At the ML-r2SCAN+rVV10 level, amorphous Si81Ba13Zr6 oxide (remark: a learned potential made the glass) shows a formation energy relative to the pure elements of -3.07 eV per atom.